A fitted model's guesses (not calculations)

bilayer Nb2SiTe4
functional: ML-r2SCAN+rVV10
remark: this method failed a lab check
work of adhesion (Wad): 0.327 J/m2

bilayer of CdAl₂Te₄
functional: ML-r2SCAN+rVV10
remark: this method failed a lab check
work of adhesion (Wad): 0.248 J/m2

bilayer of BiSe₂
functional: ML-r2SCAN+rVV10
remark: this method failed a lab check
work of adhesion (Wad): 0.338 J/m2

bilayer of ZnAc₂S₄
functional: ML-r2SCAN+rVV10
remark: this method failed a lab check
work of adhesion (Wad): 0.389 J/m2

bilayer of NaB(OH)₄
functional: ML-r2SCAN+rVV10
remark: this method failed a lab check
work of adhesion (Wad): 0.563 J/m2

bilayer BaSbSe2F
functional: ML-r2SCAN+rVV10
remark: this method failed a lab check
work of adhesion (Wad): 0.332 J/m2

bilayer of NiThI₆
functional: ML-r2SCAN+rVV10
remark: this method failed a lab check
work of adhesion (Wad): 0.216 J/m2

bilayer of NiAs₂
functional: ML-r2SCAN+rVV10
remark: this method failed a lab check
work of adhesion (Wad): 0.473 J/m2

bilayer PtPTe3
functional: ML-r2SCAN+rVV10
remark: this method failed a lab check
work of adhesion (Wad): 0.355 J/m2

bilayer of VSe₃
functional: ML-r2SCAN+rVV10
remark: this method failed a lab check
work of adhesion (Wad): 0.369 J/m2

bilayer of Fe₃Te₄
functional: ML-r2SCAN+rVV10
remark: this method failed a lab check
work of adhesion (Wad): 0.386 J/m2

bilayer of CrBr₃
functional: ML-r2SCAN+rVV10
remark: this method failed a lab check
work of adhesion (Wad): 0.202 J/m2